Machine-learning estimates, not calculations

- zinc-blende GaSb [F-43m], first-neighbour pair formed by one Be atom in an interstitial position and Li at an interstitial site: ML-HSE06 (remark: shallow levels aren't counted) ε(+3/+1) above the valence band maximum 0.04 eV
- BeO [P63mc], interstitial Ti with charge +4, wurtzite: estimated HSE06 diffusion barrier 2.46 eV
- cubic Sc2O3, nearest-neighbor pair of P substituting for O and Al in place of one Sc atom: ML-predicted HSE06 (remark: shallow levels aren't counted) transition level for +1/-1 relative to the VBM 2.84 eV
- LaAlO3 [R-3c], interstitial Br diffusion, rhombohedral, charge +1: ML-estimated HSE06 kinetic barrier to long-range diffusion 1.62 eV
- SnO [P4/nmm], Sb(i)^+3, tetragonal: ML-predicted HSE06 migration enthalpy 1.07 eV
- α-quartz SiO2, 1NN complex of F at an interstitial site with one O atom in an interstitial position: surrogate HSE06 binding energy (positive if they attract) (Fermi level at the valence band's top) 0.52 eV
- 4H-SiC [P63mc], Al_Si-F_C pair: surrogate HSE06 (remark: shallow levels aren't counted) (+2/0) level measured from the valence band maximum 1.56 eV
- InGaZnO4 [P2/m], Sn substituting for In paired with a Fe atom at an interstitial site, an ordered alloy: estimated HSE06 (remark: shallow levels aren't counted) +4/+3 ionization level above the VBM 0.29 eV
- MgO, interstitial Sb in the +3 charge state, rock-salt: ML-HSE06 energy barrier for diffusion (excluding formation) 2.26 eV
- monoclinic HfO2, La_Hf substitution paired with substitutional Te on the O sublattice: surrogate HSE06 reaction energy gain for La_Hf(+1) + Te_O(+6) → La_Hf–Te_O(+7) 1.55 eV
- β-Si3N4, Mg on the Si sublattice paired with As on the N sublattice at nearest-neighbour distance: surrogate HSE06 (remark: shallow levels aren't counted) ε(+3/+2) referenced to the valence band edge 0.66 eV
- monoclinic ZrO2 [P21/c], nearest-neighbor pair of an O interstitial and a S atom occupying an O site: estimated HSE06 binding energy of the pair in charge state 0 1.53 eV
- cubic BN, Au atom at an interstitial site [-1]: ML-predicted HSE06 migration enthalpy 2.16 eV
- Hf0.5Zr0.5O2 in hafnia's polar orthorhombic form, with Hf and Zr in alternate (001) planes, Fe on Zr's site next to a vacancy of Zr: ML-estimated HSE06 binding energy (positive if they attract) (Fe_Zr(0) + v_Zr(0) → Fe_Zr–v_Zr(0)) 0.51 eV
- wurtzite AlN, substitutional Cl on the N site and the Sc-on-Al substitution on neighbouring sites: surrogate HSE06 (remark: shallow levels aren't counted) +2/+1 thermodynamic level (from VBM) 4.49 eV
- alpha-Al2O3, C_O-Lu_Al pair: ML-HSE06 binding energy associated with C_O(0) + Lu_Al(0) → C_O–Lu_Al(0) 0.24 eV
- alpha-Ge, Be interstitial beside a S atom occupying a Ge site: ML-estimated HSE06 (remark: shallow levels aren't counted) transition level above valence band (+2/0) 0.35 eV
- zinc-blende GaAs, Sc in place of one Ga atom beside Mg in place of one Ga atom: ML-estimated HSE06 binding energy (positive if they attract) (Mg_Ga(-1) + Sc_Ga(0) → Mg_Ga–Sc_Ga(-1)) 0 eV
- β-Ga2O3, Ag on Ga's site next to Li on Ga's site: surrogate HSE06 reaction energy gain for Ag_Ga(0) + Li_Ga(0) → Ag_Ga–Li_Ga(0) 1.35 eV
- GaN [P63mc], Ta migration by the interstitial mechanism, wurtzite, charge 0: ML-estimated HSE06 hopping barrier for long-range diffusion 1.47 eV
- sphalerite (ZnS), 1NN complex of an interstitial F atom with the F interstitial: surrogate HSE06 (remark: shallow levels aren't counted) thermodynamic 0/-2 level above the valence band 1.27 eV
- hexagonal La2O3 [P-3m1], nearest-neighbor pair of a H interstitial and P on the O site: ML-estimated HSE06 stabilization energy of the pair in P_O(+7) + H_i(+1) → P_O–H_i(+8) -0.84 eV
- C [Fd-3m], interstitial N atom paired with an interstitial vanadium atom: ML-predicted DFT-HSE06 pair binding energy (Fermi level at the valence band maximum, positive if bound) 1.37 eV
- ZnSe [F-43m], diffusing Ge interstitials, q = +2, zinc-blende: estimated HSE06 energy barrier for diffusion (excluding formation) 0.91 eV